| Compound | Symmetry | System | Functional | Remark | Result |
|---|---|---|---|---|---|
| Cmcm InBr(110) on F-43m ThNiSn(110) | - | - | ML-r2SCAN+rVV10 with HSE06 band edges | - | valence offset (film less substrate) -0.56 eV |
| P-3m1 La2O3(0001) on I4/mmm La2O2Te(103) | - | - | ML-r2SCAN+rVV10 with HSE06 band edges | - | valence offset (film less substrate) -2.42 eV |
| (1-11)-oriented Be₁₂GeB₆ surface | P1 | - | ML-RPBE | - | adsorption energy of H by RPBE -0.49 eV |
| (114)-oriented Hf₂GeAs₃ surface | P-4m2 | - | ML-r²SCAN | - | work function 4.60 eV |
| amorphous HfO₂-MgO-PbO (41 mol% MgO and 9 mol% PbO, balance HfO₂) | - | - | ML-r2SCAN+rVV10 | a learned potential made the glass | formation energy -3.28 eV/atom |
| amorphous As72Sr28 oxynitride with 18% N | - | - | ML-r²SCAN | a learned potential made the glass | predicted gap with tail states 2.79 eV |
| Mg2PtAu4 | I4/mmm | (100) surface | ML-r²SCAN | - | surface energy 1.07 J/m² |
| SrMg8Al4 | I4/mmm | - | ML-r²SCAN | - | plasma frequency 5.00 eV |
| Ag2CdGeTe2S2 | C2 | Li on Cd's site | ML-HSE06 | further charges may be stable | transition level above valence band (0/-1) 0.05 eV |
| AlGeAsS5 | Pm | neutral Ge vacancy, Ge-rich | ML-r2SCAN+rVV10 | - | formation energy 1.86 eV |
| CdTe | F-43m | Te-site As, at the chemical potential limit most favorable to the defect | ML-r2SCAN+rVV10 with HSE06 band edges | further charges may be stable | formation energy with Fermi level in mid gap 0.45 eV |
| CsRbBr₂ | R-3m | - | ML-r2SCAN+rVV10 | - | mean electron effective mass 0.38 electron masses |
| GeTi₃O₈ | Pc | - | ML-HSE06 | - | electronic permittivity 5.34 |
| tetragonal ZnF₂(100)/rhombohedral Bi₂GeTe₄(0001) | - | - | ML-r2SCAN+rVV10 with HSE06 band edges | - | valence offset (film less substrate) -4.90 eV |
| PrY3S6 | P21/m | neutral Y vacancy, Y-rich | ML-r²SCAN | - | formation energy 8.85 eV |
| Zn₁₀AlSc₇Mg₇Ba | I-4c2 | - | ML-r²SCAN | - | predicted band gap 0.00 eV |
| IrAgGa₃Cr₂V₆Nb₃ | Cm | - | ML-HSE06 | - | predicted band gap 0.00 eV |
| AlSb/AlSb₀.₈₇₅As₀.₁₂₅ interface on GaSb(110) | - | - | ML-HSE06+SOC | this method failed a lab check | hole barrier from the first layer into the second 0.10 eV |
| amorphous Se₄₉In₃₃Si₁₈ | - | - | ML-r2SCAN with HSE06's shift | a learned potential made the glass; this method failed a lab check | predicted Tauc gap 1.02 eV |
| MoSnS₃ | P2₁/c | - | ML-GW (G₀W₀@r2SCAN) | - | predicted band gap 1.20 eV |
| amorphous Ga76Y13Ti11 oxynitride with 14% N | - | - | ML-r²SCAN | a learned potential made the glass | formation energy -2.29 eV/atom |
| amorphous La38Si31Sc31 oxide | - | - | ML-HSE06 | a learned potential made the glass | predicted gap with tail states 5.51 eV |
| KSi₈As₃ | C2/m | - | ML-r²SCAN | - | electronic permittivity by r2SCAN 9.1 |
| LaCu2NiAs2Rh6 | Pm-3m | - | ML-r²SCAN | - | bulk modulus 183 GPa |
| GaSc₅Te₉ | P-1 | Sc-on-Ga antisite | ML-r2SCAN with HSE06 band edges | further charges may be stable | transition level above valence band (+1/0) 0.01 eV |
| LiMo₂Sb₃O₁₂ | C2 | - | ML-HSE06 | - | predicted band gap 2.38 eV |
| FeScO₃ | Pnma | - | ML-r2SCAN+U, with HSE06's ε∞ | - | static dielectric constant 31.1 |
| amorphous Co67N28P5 | - | - | ML-r²SCAN | a learned potential made the glass | density 7.41 g/cm³ |
| Al₂Ag₂Y | I4/mmm | - | ML-r²SCAN | - | formation energy -0.32 eV per atom |
| AuPd₆Ag₂TaPu | Pmm2 | - | ML-r²SCAN | - | bulk modulus 152 GPa |
| RaCuTe2O7 | Ama2 | (010) surface, from the bulk band edges | ML-r²SCAN | - | ionization potential 5.08 eV |
| C₄H₄CuIN₂S | P-1 | - | ML-r2SCAN+rVV10 | - | mean electron effective mass 5.0 electron masses |